ML-r2SCAN gives N and P on each other's sites in Be2PN3 (Cmc21) (charge: 0) an antisite pair formation energy (nearby sites) of 10.25 eV.
ML-r2SCAN predicts that Sc and Pd on each other's sites in Ag$_{3}$Pd$_{2}$Sc$_{3}$ (#189) (charge: 0) has an antisite pair formation energy (nearby sites) of 1.69 eV.